Estimated by a model fitted to DFT

cubic Co2MnGa(100)/cubic Al(111) interface
functional: ML-estimated r²SCAN+rVV10
work per unit area to separate the interface into two free surfaces: 4.2 J/m^2

cubic YZn(100)/cubic ScNi2(100) interface
functional: ML-estimated r²SCAN+rVV10
work per unit area to separate the interface into two free surfaces: 3.84 J/m^2